Learned estimates of DFT results.

ML-r2SCAN+rVV10 run on barium silver bismuth phosphide (Ba2Ag4Bi3P) [P-4m2] finished: lowest plasmon excitation energy = 10.7 eV
ML-r²SCAN run on zirconium platinum indium antimonide (Zr2Pt2InSb) [I-42d] finished: zero-point energy correction = 27.4 meV/atom
ML-HSE06 + spin-orbit coupling run on In0.375Ga0.625As0.3125P0.6875/InAlP (In fraction 0.125) heterojunction on In0.625Ga0.375P(001) finished: predicted band gap of In0.125Al0.875P = 1.84 eV
ML-r²SCAN run on MgSc2GeN4 [I4/mmm] finished: cohesive energy (E_coh) = 5.34 eV/atom
ML-r2SCAN+rVV10 run on Co2P [Fm-3m] finished: ρλ = 9.1 ×10⁻¹⁶ Ω m²
ML-r²SCAN run on barium zinc fluoride (Ba2Zn7F18) [P-1] finished: effective hole mass for density of states calculations = 12.6 mₑ
ML-r2SCAN+rVV10 run on Ir2SI2F3 [P21/c] finished: conduction-band effective mass along c = 2.37 mₑ
ML-r2SCAN+U shifted to the HSE06 gap run on Ca5Mg3S2O6 [Pm] finished: E_onset (direct absorption, α = 10/μm) = 5.35 eV
ML-r2SCAN+rVV10 run on sodium mercury telluride (Na6HgTe3) [I4/mmm] finished: net spin moment = 0.000 μB/atom
ML-r²SCAN run on ZrIn2Sn3Pd4 [C2/m] finished: formation energy with SOC = -0.47 eV/atom
ML-r2SCAN+rVV10 run on BaHgIrI2Cl7 [P213] finished: crystal density = 4.85 g/cm³
ML-r²SCAN run on Y2Zr2InSi8 [P3] finished: energy width ΔE of the hyperbolic window = 0.000 eV